ML estimates for possibly hypothetical materials (not calculations)

Sc2GeTe4 (R-3m, No. 166)
functional: ML-r2SCAN and PBEsol+U
static k value: 56.2

AgMnGaO4 (Imma, No. 74)
functional: ML-r2SCAN meta-GGA
static k value: 14.5

CaHgTi2O6 (Pmn2_1, No. 31)
functional: ML-HSE06 hybrid DFT
static k value: 132

Sr5Ta2Nb2O15 (P1)
functional: ML-r2SCAN meta-GGA
static k value: 49.1